Estimated by a model fitted to DFT

According to ML-estimated r2SCAN+rVV10, Fm-3m Co(111) covered by P6_3/mmc Zr3Al3C5(0001) has an ideal work of separation of 3.44 J/m².

At the ML-estimated r2SCAN+rVV10 level, P2/c YTaO4(001) covered by P6_3/mmc AgCoO2(0001) shows an ideal work of separation of 1.05 J/m².

According to ML-estimated r2SCAN+rVV10, Aem2 Bi2TeO5(100) covered by Pm-3m YPt3(110) (remark: this method failed a lab check: work of separation) has an ideal work of separation of 1.47 J/m².

At the ML-estimated r2SCAN+rVV10 level, Pca21 ZrO2(110) on F-43m AlSb(110) shows an ideal work of separation of 1.03 J/m².

At the ML-estimated r2SCAN+rVV10 level, F-43m NiMnSb(111) on Pm-3m TbZn(100) shows an ideal work of separation of 2.97 J/m².

According to ML-estimated r2SCAN+rVV10, Fm-3m NaCl(110) covered by P4/mmm CuAu(110) (remark: this method failed a lab check: work of separation) has an ideal work of separation of 0.56 J/m².

According to ML-estimated r2SCAN+rVV10, a Co(0001) coating on Na2O(110) (remark: this method failed a lab check: a work of adhesion's change between two substrates) has an ideal work of separation of 1.22 J/m².

At the ML-estimated r2SCAN+rVV10 level, P2_1/c La2Si2O7(001) covered by Pnma BaCO3(100) shows an ideal work of separation of 1.17 J/m².

According to ML-estimated r2SCAN+rVV10, R-3m TlBiS2(0001) on Fm-3m PbS(111) has an ideal work of separation of 0.79 J/m².

At the ML-estimated r2SCAN+rVV10 level, I-42m NiSi3P4(100) covered by Im-3m Nb(100) (remark: this method failed a lab check: work of separation) shows an ideal work of separation of 4.21 J/m².

According to ML-estimated r2SCAN+rVV10, P4_2/nmc ZrO2(100) covered by Pnnm RuSb2(110) has an ideal work of separation of 0.68 J/m².

According to ML-estimated r2SCAN+rVV10, P6_3mc GaN(11-20) covered by P-62m TaN(10-11) (remark: this method failed a lab check: work of separation) has an ideal work of separation of 2.2 J/m².